Ca12B4As3N9 (space group Fm-3m, cubic), (111)-oriented surface, from the bulk band edges
functional: ML-r²SCAN
IP: 3.36 eV

PaSb3Pb2O12 (space group P-1, triclinic)
functional: ML-r2SCANh
E_f: -1.96 eV/atom

1L-ZrS3/Mg(0001)
functional: ML-r2SCAN+rVV10
work of separation without relaxation: 2.63 J/m²

1L-SnSe2/Ir(111)
functional: ML-r2SCAN+rVV10 with HSE06 band edges
remark: this method failed a lab check
n-type barrier height: 0.11 eV

film of Al3Sc(111) on orthorhombic perovskite-type YAlO3(001)
functional: ML-r2SCAN+rVV10 with HSE06 band edges
n-type barrier height: 2.96 eV

LiNbO3 (space group R-3, rhombohedral)
functional: ML-HSE06, on the structure from r2SCAN
ε∞ (HSE06): 3.94

B4H6N6O (space group P2/c, monoclinic)
functional: ML-HSE
predicted band-gap energy: 5.87 eV

ordered AlSb0.25As0.75 (space group P-43m, cubic), silicon-on-antimony substitution, under the most favorable growth conditions for the defect
functional: ML-r2SCAN+rVV10 with HSE06 band edges
remark: further charges may be stable
defect formation energy with EF halfway between the VBM and CBM: 0.52 eV

AgNbO3 (space group R-3), neutral O vacancy, O-rich
functional: ML-r²SCAN
E_form: 4.21 eV

Ag2InAlSe4 (space group I-4), N on Se's site
functional: ML-DD-RSH-CAM
remark: further charges may be stable
(0/1-) defect level above the top of the valence band: 0.51 eV

Pt3Au (space group Pm-3m, cubic)
functional: ML-r2SCAN, from the Fermi surface
mean plasma energy ħω_p: 6.93 eV

PdBi (space group P4/nmm), Bi and Pd on each other's sites, charge: 0
functional: ML-r2SCAN+rVV10
close anti-site pair energy: 2.27 eV

amorphous Ga68Fe32 oxide
functional: ML-r2SCAN+rVV10
remark: a learned potential made the glass
mass density ρm: 5.16 g cm⁻³

interface between W2B and c-BN(001)
functional: ML-r2SCAN with HSE06 band edges
remark: this method failed a lab check
n-type barrier height: 2.96 eV

SrLaMnNbO6 (space group Pc, monoclinic), (001)-oriented surface
functional: ML-r²SCAN
γ_surf: 1.15 J/m²

AcRhPbTe (space group P21/m, monoclinic), (11-2)-oriented surface
functional: ML-r²SCAN
work function Φ: 3.56 eV

CsCo3O4 (space group P-1, triclinic)
functional: ML-r2SCAN+U
G-modulus: 21.4 GPa

CeMg (space group Pm-3m, cubic)
functional: ML-r²SCAN
predicted band-gap energy: 0.00 eV

KPaO3F (space group P-3, trigonal)
functional: ML-r2SCAN+rVV10
G-modulus: 23.1 GPa

W host with Y solute at T = 400 K
functional: ML-r²SCAN
GB segregation free energy: -1.85 eV

interface between PtAl2 and diamond(110)
functional: ML-r²SCAN
γ_int: 4.11 J/m²

beta-C3N4
functional: ML-GGA-PBEsol
ε_inf: 4.45

BiIn4SnSe8 (space group R3m, rhombohedral), (0001)-oriented surface
functional: ML-r2SCAN+rVV10
work function Φ: 4.59 eV

a-S0.87Ge0.07Te0.06
functional: ML-r2SCAN+rVV10
remark: a learned potential made the glass
energy of formation: 0.03 eV/atom

a-Se0.45Y0.31S0.24
functional: ML-r2SCAN with HSE06's shift
remark: a learned potential made the glass; this method failed a lab check
predicted Tauc band gap: 2.38 eV

CaNbIn (space group Pnma, orthorhombic)
functional: ML-r²SCAN
remark: without LO-TO splitting
highest optical phonon frequency at Γ: 228 1/cm

F-43m ScPtSb(110) on Pnma BaCu2Se2(100)
functional: ML-r2SCAN+rVV10 with HSE06 band edges
VBM of ScPtSb relative to BaCu2Se2: 0.97 eV

ordered Ba0.25Sr1.75CdS3 (space group P3m1, trigonal)
functional: ML-r²SCAN
high-frequency dielectric constant ε∞ (r2SCAN): 4.69

Hf3SiO6 (space group R3, rhombohedral)
functional: ML-evGW0
predicted band-gap energy: 1.98 eV

ordered InBiSe2.5S0.5 (space group Pccn, orthorhombic)
functional: ML-GW (G₀W₀@r2SCAN)
predicted band-gap energy: 1.69 eV

La2TiSi2Sn7Rh12 (space group P-6m2, hexagonal)
functional: ML-r²SCAN
G-modulus: 67 GPa

β-Al0.75Ga1.25O3/β-Al0.75In0.5Ga0.75O3 on β-Al0.75Ga1.25O3(010)
functional: an ML model of a dielectric-dependent hybrid + spin-orbit coupling
remark: this method failed a lab check
CBM of β-Al0.75In0.5Ga0.75O3 relative to β-Al0.75Ga1.25O3: -0.94 eV